A fitted model's guesses (not simulated directly).

Calculations on the (0001) surface plane of LaReC<sub>2</sub> in P6<sub>3</sub>/mmc, #194 with ML-DFT (r2SCAN) yield a surface energy of 1.63 J/m².
Calculations on Cu<sub>2</sub>Ge<sub>2</sub>SbPdO<sub>10</sub> in Pnma, #62 with ML-DFT (r2SCAN) yield a formation energy of -1.23 eV per atom.